* Cu3GeS4 in Pmn21, #31, germanium–sulfur anti-site defect pair, charge: 0: ML-DFT (r2SCAN) close anti-site pair energy 2.1 eV
* ScNb2Tc2 in R-3m, Nb and Tc on each other's sites, charge: 0: ML-DFT (r2SCAN) close anti-site pair energy 0.6 eV